According to ML-r2SCAN, Zn2NiHf (Cmcm) has a plasma frequency of 4.3 eV.

According to ML-r2SCAN, Ga3CoY3Si2 (P-62m) has a plasma frequency of 2.7 eV.

At the ML-r2SCAN+rVV10 level, Mo3InO6 (P21/m) shows a plasma frequency of 1.5 eV.

According to ML-r2SCAN, Ca6PO8 (Fm-3m) has a plasma frequency of 1.6 eV.

At the ML-r2SCAN level, HfZr9Nb2Co3Mo12 (P3m1) shows a plasma frequency of 3.1 eV.

According to ML-r2SCAN, Ir2Ag3In5Cr2Mg6 (Amm2) has a plasma frequency of 3.4 eV.

At the ML-r2SCAN level, Ir2Ca2P (P4/mbm) shows a plasma frequency of 3.6 eV.

According to ML-r2SCAN, CuFeReSc (F-43m) has a plasma frequency of 3.7 eV.

At the ML-r2SCAN, from the Fermi surface level, WHfN (P4/nmm) shows a mean plasma frequency of 5.2 eV.

At the ML-r2SCAN level, ZrGeSb (P4/nmm) shows a plasma frequency of 4.5 eV.

According to ML-r2SCAN, Au3Rh4NiSr4 (I4/mmm) has a plasma frequency of 2.7 eV.

At the ML-r2SCAN level, Al9SrGe4 (P2/m) shows a plasma frequency of 4.6 eV.